Estimated by a model fitted to DFT

Crystal  Theory  Remark  Ideal work of separation [J m-2]
Fm-3m Ir2P(110) on Pm-3m YbIn(110)  ML-estimated r2SCAN+rVV10  -  3.34
orthorhombic BaZnF₄ (010) with a cubic RuAl (110) overlayer  ML-estimated r2SCAN+rVV10  this method failed a lab check: work of separation  0.57
hexagonal WSe₂ (0001) with a hexagonal Co (101̄1) overlayer  ML-estimated r2SCAN+rVV10  this method failed a lab check: work of separation  0.9
hcp Tl (101̄1) with a TiSi₂ (010) [Fddd] overlayer  ML-estimated r2SCAN+rVV10  -  1.22
rock-salt KI (110) with a cubic NaCl (110) overlayer  ML-estimated r2SCAN+rVV10  -  0.34
orthorhombic SrGa₂Te₄ (110) with a hexagonal Zr (101̄1) overlayer  ML-estimated r2SCAN+rVV10  this method failed a lab check: work of separation  2.48
Al(001) on B-ended Ta2B(001) (CuAl2 structure)  ML-estimated r2SCAN+rVV10  this method has passed no lab check, and failed one on pairs that react  3.43
rhombohedral AlF₃ (101̄4) with a tetragonal Nb₃Si₂ (110) overlayer  ML-estimated r2SCAN+rVV10  this method failed a lab check: work of separation  1.52
cubic Li₃Sb (110) with a hexagonal HfB₂ (101̄1) overlayer  ML-estimated r2SCAN+rVV10  this method failed a lab check: work of separation  1.88
cubic Sc₄C₃ (100) with a tetragonal ZrO₂ (001) overlayer  ML-estimated r2SCAN+rVV10  -  1.97
R-3m NaInS2(10-14) on Cc Cu2GeS3(010)  ML-estimated r2SCAN+rVV10  -  0.55
Re(0001) on BiOCl(001) (matlockite structure)  ML-estimated r2SCAN+rVV10  this method failed a lab check: a work of adhesion's change between two substrates  0.46
tetragonal KAgO (101) with a wurtzite-derived Zn₂PN₃ (100) overlayer  ML-estimated r2SCAN+rVV10  -  0.88
P4mm BaTiO3(210) on P42/mnm SnO2(100)  ML-estimated r2SCAN+rVV10  -  1.05
perovskite LaRhO₃ (110) with a fcc Al (111) overlayer  ML-estimated r2SCAN+rVV10  this method failed a lab check: work of separation  3.28
cuprite Cu₂O (111) with a rhombohedral Ba₃As₂O₈ (0001) overlayer  ML-estimated r2SCAN+rVV10  -  0.92